Values estimated by a neural network for possibly hypothetical materials (not calculations).

We ran ML-r2SCAN+rVV10 with HSE06 band edges on Al(Zn) in orthorhombic ordered ZnSe₀.₈S₀.₂ (Imm2) (at the defect's most favorable μ limit) (remark: further charges may be stable) and found that its midgap formation energy is -0.16 eV.
When Co(Hf) in cubic Sr₆HfO₈ (Fm-3m) (at the defect's most favorable μ limit) is calculated with ML-r2SCAN with HSE06 band edges (remark: further charges may be stable), the midgap formation energy is 1.07 eV.
When V(O) in triclinic Ba₂Sr₁₂Ta₇GaO₃₃ (P-1) (at the defect's most favorable μ limit) is calculated with ML-r2SCAN with HSE06 band edges (remark: further charges may be stable), the midgap formation energy is 0.25 eV.
We ran ML-r2SCAN+rVV10 with HSE06 band edges on Si(As) in monoclinic lanthanum diarsenide (LaAs₂) (P2₁/c) (at the defect's most favorable μ limit) (remark: further charges may be stable) and found that its midgap formation energy is 1.36 eV.
We ran ML-r2SCAN+rVV10 with HSE06 band edges on V(Ge) in triclinic Sc₂GeSe₅ (P1) (at the defect's most favorable μ limit) (remark: further charges may be stable) and found that its midgap formation energy is 1.67 eV.
When interstitial H in LaAgTe2 (P3m1) is calculated with an ML model of the study of a defect (r2SCAN+rVV10, against HSE06's band edges) (remark: further charges may be stable), the energy of formation of the defect with the Fermi energy at the gap centre, in the growth limit that favours it is 1.50 eV.
When P(S) in trigonal mercury sulfide (HgS) (P3₂21) is calculated with an ML model of the study of a defect (r2SCAN+rVV10, against HSE06's band edges) (remark: further charges may be stable), the energy of formation of the defect with the Fermi energy at the gap centre, in the growth limit that favours it is 0.88 eV.
When Caᵢ in orthorhombic CaLu₂O₄ (Pnma) (at the defect's most favorable μ limit) is calculated with ML-r2SCAN with HSE06 band edges (remark: further charges may be stable), the midgap formation energy is 2.46 eV.
When Zn(Bi) in rhombohedral silver bismuth selenide (AgBiSe₂) (R-3m) (at the defect's most favorable μ limit) is calculated with ML-r2SCAN with HSE06 band edges (remark: further charges may be stable), the midgap formation energy is 0.58 eV.
When V(O) in tetragonal La₄Ge₂O₇Se₃ (I4₁/amd) (at the defect's most favorable μ limit) is calculated with ML-r2SCAN with HSE06 band edges (remark: further charges may be stable), the midgap formation energy is 1.16 eV.
When Cs vacancy in Cs3TaSe4 (Pnma) (in the growth that favours it most) is calculated with ML-r2SCAN with HSE06 band edges (remark: further charges may be stable), the midgap formation energy is 0.14 eV.
We ran ML-r2SCAN with HSE06 band edges on C(O) in orthorhombic ordered Mg₀.₇₅Zn₀.₂₅O (Pmmm) (at the defect's most favorable μ limit) (remark: further charges may be stable) and found that its midgap formation energy is 5.58 eV.
When Ba(K) in hexagonal potassium magnesium fluoride (KMgF₃) (P6₃/mmc) (at the defect's most favorable μ limit) is calculated with ML-r2SCAN with HSE06 band edges (remark: further charges may be stable), the midgap formation energy is -1.92 eV.
We ran an ML model of the study of a defect (r2SCAN+rVV10, against HSE06's band edges, with one trapped carrier's self-interaction removed) on Fe on Ga's site in LaHo2Mg6Ga3O15 (I4/mcm) (remark: further charges may be stable) and found that its energy of formation of the defect with the Fermi energy at the gap centre, in the growth limit that favours it is 0.17 eV.
We ran ML-r2SCAN+rVV10 with HSE06 band edges on V(Te) in tetragonal ordered ZnTe₀.₅Se₀.₅ (I-42d) (at the defect's most favorable μ limit) (remark: further charges may be stable) and found that its midgap formation energy is 2.41 eV.
When Nb(Mg) in tetragonal magnesium niobate (MgNb₂O₆) (P4₂/mnm) (at the defect's most favorable μ limit) is calculated with ML-r2SCAN with HSE06 band edges (remark: further charges may be stable), the midgap formation energy is -2.72 eV.
When F(S) in tetragonal copper indium sulfide (CuInS₂) (I-42d) (at the defect's most favorable μ limit) is calculated with ML-r2SCAN with HSE06 band edges (remark: further charges may be stable), the midgap formation energy is 0.87 eV.
When Na(Ca) in monoclinic Ca₂YAgHg₂O₆ (P2₁/m) is calculated with an ML model of the study of a defect (r2SCAN, against HSE06's band edges) (remark: further charges may be stable), the energy of formation of the defect with the Fermi energy at the gap centre, in the growth limit that favours it is 0.09 eV.
We ran ML-r2SCAN+rVV10 with HSE06 band edges on Ni(In) in triclinic Mg₃In₂Sn₃Ge₄N₁₂ (P-1) (at the defect's most favorable μ limit) (remark: further charges may be stable) and found that its midgap formation energy is 1.85 eV.
When N on O's site in Li3NbO4 (I-43m) (in the growth that favours it most) is calculated with ML-r2SCAN with HSE06 band edges (remark: further charges may be stable), the midgap formation energy is 1.78 eV.
When Mg(Ba) in rhombohedral barium magnesium carbonate (BaMg(CO₃)₂) (R-3c) (at the defect's most favorable μ limit) is calculated with ML-r2SCAN with HSE06 band edges (remark: further charges may be stable), the midgap formation energy is 1.77 eV.
We ran ML-r2SCAN with HSE06 band edges on O(F) in tetragonal zinc fluoride (ZnF₂) (P4₂/mnm) (at the defect's most favorable μ limit) (remark: further charges may be stable) and found that its midgap formation energy is 1.55 eV.
We ran ML-r2SCAN with HSE06 band edges on V(In) in hexagonal indium arsenide (InAs) (P6₃mc) (at the defect's most favorable μ limit) (remark: further charges may be stable) and found that its midgap formation energy is 2.33 eV.
We ran ML-r2SCAN with HSE06 band edges on Mn(Mo) in tetragonal Al₂MoO₆ (P4₂/mnm) (at the defect's most favorable μ limit) (remark: further charges may be stable) and found that its midgap formation energy is 2.21 eV.
We ran ML-r2SCAN with HSE06 band edges on Hᵢ in monoclinic Cu₂CdGeTe₂S₂ (C2) (at the defect's most favorable μ limit) (remark: further charges may be stable) and found that its midgap formation energy is 1.60 eV.
We ran ML-r2SCAN with HSE06 band edges on Gd(In) in rhombohedral indium fluoride (InF₃) (R-3c) (at the defect's most favorable μ limit) (remark: further charges may be stable) and found that its midgap formation energy is 0.19 eV.
We ran an ML model of the study of a defect (r2SCAN, against HSE06's band edges) on Cr(Al) in monoclinic aluminum niobate (AlNbO₄) (C2/m) (remark: further charges may be stable) and found that its energy of formation of the defect with the Fermi energy at the gap centre, in the growth limit that favours it is 0.07 eV.
When Pb(As) in cubic ordered Ga₀.₈₇₅In₀.₁₂₅As (F-43m) is calculated with an ML model of the study of a defect (r2SCAN, against HSE06's band edges) (remark: further charges may be stable), the energy of formation of the defect with the Fermi energy at the gap centre, in the growth limit that favours it is 1.36 eV.
We ran an ML model of the study of a defect (r2SCAN, against HSE06's band edges, with one trapped carrier's self-interaction removed) on Hᵢ in cubic calcium fluoride (CaF₂) (Fm-3m) (remark: further charges may be stable) and found that its energy of formation of the defect with the Fermi energy at the gap centre, in the growth limit that favours it is 1.88 eV.
When V(Zn) in monoclinic Cu₂ZnSiTe₄ (C2/c) (at the defect's most favorable μ limit) is calculated with ML-r2SCAN with HSE06 band edges (remark: further charges may be stable), the midgap formation energy is 0.23 eV.
When Al(Sn) in orthorhombic ordered Sn₀.₇₅Ge₀.₂₅O₂ (Immm) is calculated with an ML model of the study of a defect (r2SCAN, against HSE06's band edges) (remark: further charges may be stable), the energy of formation of the defect with the Fermi energy at the gap centre, in the growth limit that favours it is 1.27 eV.
We ran ML-r2SCAN+rVV10 with HSE06 band edges on S on Cd's site in Cd3SeS2 (C2/m) (in the growth that favours it most) (remark: further charges may be stable) and found that its midgap formation energy is 1.97 eV.